Estimates only: a machine-learned model predicted what each named method would give, and no value below is a calculation or measurement. Some random noise has been added.

In surrogate HSE06 hybrid DFT, the binding energy (energy cost of separating the pair) for neutral defects associated with Ag substituting for Si complexed with B substituting for Si (Ag_Si–B_Si) in zinc-blende SiGe (alloy in an ordered configuration) is 0.4 eV.
If you need the E$_b$ for neutral pair from neutral constituents (> 0 is attractive) for interstitial Nb next to interstitial W in diamond cubic Si (Fd-3m), surrogate HSE06 hybrid DFT gives about 0.8 eV.
For copper(111) in contact with Sc-ended scandium diboride (0001) across an interface containing aluminum at a dose of 1.3e15 cm^-2 (remark: not checked against measurements), the interfacial work of separation (both surfaces relaxed, impurity retained by the one that binds it more strongly) expected from surrogate r2SCAN meta-GGA is about 3.0 J/m2.
System: the phosphorus-lithium pair (P_Zn–Li_Zn) in zinc(II) selenide; functional: surrogate HSE06 hybrid DFT; binding energy (positive if they attract) (between neutral defects): about 2.2 eV.
For an interface holding 1/2 ML of chlorine between rhodium(111) and lanthanum aluminate (10-14) (remark: this method failed a lab check: a work of adhesion's change between two substrates), surrogate r2SCAN+rVV10 gives the work of separation as 0.71 J/m2.
For the E_bind (positive = bound) for neutral defects for Te replacing Se complexed with Mn at an interstitial site in 2H-WSe2, the surrogate HSE06 hybrid DFT value is about -0.02 eV.
